Estimates for ideal, clean interfaces

compound, functional, remark, work of separation W_sep [J m-2]
cubic MgS(100) with an orthorhombic PtGe(001) overlayer, ML-r2SCAN+rVV10, this method failed a lab check: work of separation, 0.69
rhombohedral LiPb(112̄0) with a tetragonal TiGa₃(101) overlayer, ML-r2SCAN+rVV10, -, 1.45
cubic LaRh₂(100) with a hexagonal ScB₂(112̄0) overlayer, ML-r2SCAN+rVV10, -, 3.95
cubic HfC(100) with an orthorhombic Pd₃B(001) overlayer, ML-r2SCAN+rVV10, -, 2.54
tetragonal FeNi(001) with an orthorhombic Nb₂C(011) overlayer, ML-r2SCAN+rVV10, -, 3.74
monoclinic HfZrO₄(001) [ferroelectric hafnia (100)] with a C40 TaGe₂(101̄0) overlayer, ML-r2SCAN+rVV10, this method failed a lab check: work of separation, 1.63
Pnma NiGe(001) on Fm-3m NiSi2(111), ML-r2SCAN+rVV10, -, 2.3
P63/mmc Ru(0001) on Fm-3m KBr(100), ML-r2SCAN+rVV10, this method failed a lab check: work of separation, 0.53
tetragonal CuGaSe₂(101) with a CsCl-type TbZn(110) overlayer, ML-r2SCAN+rVV10, this method failed a lab check: work of separation, 2
Fdd2 Y3Ge5(001) on P-3m1 Sc2C(0001), ML-r2SCAN+rVV10, -, 2.8
Pnma NiGe(101) on I4/mmm MoSi2(001), ML-r2SCAN+rVV10, -, 3.13
F-43m SiGe(110) on Pnma Ca3SiO(100), ML-r2SCAN+rVV10, -, 1.61
film of Re(0001) on RhSi(001), ML-r2SCAN+rVV10, "this method has passed no lab check, and failed one on pairs that react", 4.02
half-Heusler VFeSb(100) with a L21 Co₂FeAl(110) overlayer, ML-r2SCAN+rVV10, this method failed a lab check: work of separation, 2.81
Pm-3m ErMg(100) on C2/m CuAl(001), ML-r2SCAN+rVV10, -, 3.16
Pn-3m Ag2O(110) on Cmc21 Ag2GeS3(100), ML-r2SCAN+rVV10, -, 1.04